Machine-learning estimates, not calculations

fluorite ceria, As-Zn pair (As(O)–Zn(Ce)) by estimated HSE06 → association energy for neutral pair from neutral constituents (energy cost of separating the pair) 4.08 eV
monoclinic ZrO2 (P21/c), In on Zr's site next to Zn on Zr's site by ML-HSE06 → association energy for In(Zr) (q = 0) + Zn(Zr) (q = 0) -> (In(Zr)-Zn(Zr)) (q = 0) (energy cost of separating the pair) 0.99 eV
MgO (Fm-3m), Zn on Mg's site next to interstitial C by estimated HSE06 → association energy for Zn(Mg) (q = 0) + C(i) (q = +1) -> (Zn(Mg)-C(i)) (q = +1) (energy cost of separating the pair) 0.65 eV
hafnium oxide (HfO2) (Pca2_1, no. 29), P-Si pair (P(Hf)–Si(Hf)) by ML-estimated HSE06 → association energy for P(Hf) (q = +1) + Si(Hf) (q = +1) -> (P(Hf)-Si(Hf)) (q = +2) (energy cost of separating the pair) 0.81 eV
cubic diamond (carbon), Pd-Si pair (Pd(C)–Si(C)) by ML-estimated HSE06 (remark: shallow levels aren't counted) → E(−1/0) - E_VBM 3 eV
ordered Hf0.5Zr0.5O2 (Pc, no. 7), La-Li pair (La(Hf)–Li(Zr)), ordered arrangement of the alloy atoms by surrogate HSE06 → association energy for Fermi level at the host's own trapped hole's level (energy cost of separating the pair) 1.33 eV
IGZO (InGaZnO4) (P2/m, no. 10), Si-O pair (Si(Zn)–O(i)), ordered arrangement of the alloy atoms by ML-predicted HSE06 → association energy for Fermi energy at the conduction band edge (energy cost of separating the pair) 2.06 eV
sinoite (disilicon dinitride oxide), Hf-N pair (Hf(Si)–N(O)) by surrogate HSE06 (remark: shallow levels aren't counted) → E(+2/+3) - E_VBM 0.26 eV
tetragonal SrTiO3 (I4/mcm), vacancy of Ti next to interstitial Be by ML-estimated HSE06 → association energy for Fermi energy at mid-gap (energy cost of separating the pair) 1.6 eV
C-type yttrium oxide, Nb-K pair (Nb(Y)–K(i)) by ML-predicted HSE06 → association energy for neutral pair from neutral constituents (energy cost of separating the pair) 0.42 eV
Si (Fd-3m), C migration by the vacancy mechanism, diamond-cubic, on Si's site, paired with a vacancy of Si, charge +2 by surrogate r²SCAN → migration barrier 2.36 eV
wurtzite gallium nitride, Hf-Nb pair (Hf(Ga)–Nb(Ga)) by surrogate HSE06 → association energy for Hf(Ga) (q = +1) + Nb(Ga) (q = +1) -> (Hf(Ga)-Nb(Ga)) (q = +2) (energy cost of separating the pair) -0.24 eV
anatase (titanium dioxide), Sr-Cr pair (Sr(Ti)–Cr(i)) by ML-estimated HSE06 → association energy for neutral pair from neutral constituents (energy cost of separating the pair) 4.22 eV
cuprite (cuprous oxide), Mo-Y pair (Mo(Cu)–Y(Cu)) by ML-HSE06 → association energy for Fermi energy at the valence band edge (energy cost of separating the pair) -0.79 eV
β-gallium oxide, Se-Ti pair (Se(O)–Ti(Ga)) by ML-estimated HSE06 → association energy for Se(O) (q = 0) + Ti(Ga) (q = +1) -> (Se(O)-Ti(Ga)) (q = +1) (energy cost of separating the pair) -0.17 eV
bixbyite indium oxide, diffusion of In-site Fe via In vacancies, q = +2 by surrogate r²SCAN → migration barrier 2.82 eV
YOF (R-3m), Pd migration by the interstitial mechanism, rhombohedral, charge +2 by surrogate r²SCAN → migration barrier 1.95 eV
zincblende gallium antimonide, diffusion of interstitial Zr, q = +1 by ML-estimated r²SCAN → migration barrier 1.66 eV
zinc-blende GaAs (F-43m), F on As's site next to Sr on Ga's site by ML-HSE06 → association energy for F(As) (q = +2) + Sr(Ga) (q = -1) -> (F(As)-Sr(Ga)) (q = +1) (energy cost of separating the pair) 2.01 eV
β-silicon nitride, Be-La pair (Be(Si)–La(Si)) by ML-HSE06 → association energy for Be(Si) (q = 0) + La(Si) (q = +1) -> (Be(Si)-La(Si)) (q = +1) (energy cost of separating the pair) 2.25 eV
4H-silicon carbide, B-Co pair (B(Si)–Co(Si)) by ML-predicted HSE06 (remark: shallow levels aren't counted) → E(−3/−2) - E_VBM 2.38 eV
rhombohedral lanthanum aluminate, diffusion of interstitial Se, q = -2 by ML-predicted r²SCAN → migration barrier 1.4 eV
c-boron nitride, W-Cl pair (W(B)–Cl(i)) by ML-HSE06 (remark: shallow levels aren't counted) → E(+1/+2) - E_VBM 2.53 eV
molybdenite (molybdenum disulfide) (P6_3/mmc, no. 194), Ga-O pair (Ga(S)–O(S)) by ML-estimated HSE06 → association energy for neutral pair from neutral constituents (energy cost of separating the pair) 0.26 eV